Neural-network predictions for known or invented materials (not calculations)

We ran ML-r²SCAN+rVV10 on orthorhombic CaGaBi3 intermetallic (space group Pmn2_1) and found that its predicted band gap is 0.0 eV.
When I4/mmm In(001) on Fm-3m NaCl(100), fit 2 is calculated with ML-r²SCAN+rVV10 with HSE06 band edges (remark: this method failed a lab check), the electron barrier is 2.8 eV.
We ran ML-r²SCAN+rVV10 on a-In2O3–Ga2O3–SnO2 (36 mol% In2O3, 24 mol% Ga2O3, 40 mol% SnO2) (remark: a learned potential made the glass) and found that its density is 6.4 g/cm³.
When monoclinic SrAl2SiO6 (space group C2/c) is calculated with ML-r²SCAN, the electronic permittivity is 2.6.
We ran ML-r²SCAN on ScCrRh4Ga2 (space group P63mc) and found that its predicted band gap is 0.0 eV.
When monoclinic NS2 (space group C2/m) is calculated with ML-r²SCAN+rVV10, the formation energy is 0.3 eV per atom.
We ran ML-r²SCAN on rhombohedral dysprosium tungsten oxide Dy6WO12 (space group R-3) and found that its hole mass is 4 m_e.
When an oxygen atom occupying a hydrogen lattice site (O_H) in monoclinic C5H5BrN2 (space group P2_1/c) (in the growth that favours it most) is calculated with ML-r²SCAN with HSE06 band edges (remark: further charges may be stable), the formation energy with Fermi level in mid gap is 1.8 eV.